However they are worded, all statements below give machine-learned estimates of the named method's results, not calculations or measurements. Some random noise has been added.

Surrogate r2SCAN+rVV10 | the interface between Ni(001) and baddeleyite-type HfO2(001) containing F at 1/3 monolayer coverage (remark: this method failed a lab check: a work of adhesion's change between two substrates) | impurity-modified work of separation | 2.1 J/m²
For Cr(110) on Zr-ended orthorhombic perovskite-type SrZrO3(101) with 1/4 ML of H trapped beneath the film (remark: not checked against measurements), the relaxed separation work (lower of the values for leaving the impurity on the film or on the substrate) expected from surrogate r2SCAN is about 0.99 J/m2.
For the impurity-modified work of separation for an interface holding H impurities at 1.2e15 cm⁻² between Ir(001) and anti-CdI2-type Nb2C(01-11) (remark: this method has passed no lab check, and failed one on pairs that react), the surrogate r2SCAN+rVV10 value is 3.5 J/m².
Surrogate r2SCAN work of separation (relaxed, with the impurity staying on whichever surface gives the lower energy) for a film of Ru(0001) on BiOCl(001) (matlockite structure) with 3.3e14 atoms/cm² of H at the interface (remark: not checked against measurements): about 0.2 J/m2.
Note on Pd(001) in contact with rutile-type RuO2(100) across an interface containing 4.8 atoms/nm² of Zr (remark: this method has passed no lab check, and failed one on pairs that react): interfacial work of separation with surrogate r2SCAN+rVV10 is 2.2 J/m².
For Au(001) on baddeleyite-type HfO2(111) with 7.2 H atoms per square nanometre between them (remark: this method failed a lab check: a work of adhesion's change between two substrates), we find the surrogate r2SCAN+rVV10 relaxed adhesion energy (work per area to split the interface, minimized over which surface keeps the impurity) to be about 0.6 J/m².
In the surrogate r2SCAN+rVV10 description of the Ba(110)/Ni2Si(100) (Co2Si structure) interface with 6.8 atoms/nm² of O (remark: this method has passed no lab check, and failed one on pairs that react), the work of separation after relaxation is about 0.7 J/m².
[surrogate r2SCAN] The interfacial work of separation (both surfaces relaxed, impurity retained by the one that binds it more strongly) for a layer of Ta(110) on a substrate of Mn5Si3-type Ti5Si3(10-10) with B at a coverage of 1.10 ML sandwiched between them (remark: not checked against measurements) is 4.2 J/m2.
Based on surrogate r2SCAN, the relaxed separation energy per unit area for a film of CuAu(101) on YB6(111) (calcium hexaboride structure) with 0.78 ML of Cr at the interface (remark: not checked against measurements) is estimated at about 2.6 J/m².
The film-substrate work of separation (including relaxation, with the impurity remaining on the surface where it is more stable) that surrogate r2SCAN assigns to In(101) bonded to VC(001) (rock salt structure) with 9.9 atoms/nm² of C in between (remark: not checked against measurements) is about 0.3 J/m2.
Applied to the interface between Pt(001) and LiTaO3(10-10) (lithium niobate structure) containing an amount of Mg equivalent to 0.94 ML (remark: this method failed a lab check: a work of adhesion's change between two substrates), surrogate r2SCAN+rVV10 gives the film-substrate work of separation (including relaxation, with the impurity remaining on the surface where it is more stable) as 1.5 J/m2.
Surrogate r2SCAN puts the film-substrate work of separation (including relaxation, with the impurity remaining on the surface where it is more stable) for a film of RuAl(110) on rhombohedral oxyfluoride-type YOF(0001) with an amount of B equivalent to 0.19 ML at the interface (remark: not checked against measurements) at about 0.48 J/m².
Question: For the Ni(111)/LiTaO3(11-20) (lithium niobate structure) interface after the addition of 6.2 atoms/nm² of C (remark: this method failed a lab check: a work of adhesion's change between two substrates), what is the work of separation (relaxed separated slabs minus the joined interface, per unit area, with the impurity on its preferred side) in surrogate r2SCAN+rVV10? Answer: 1.08 J/m2.
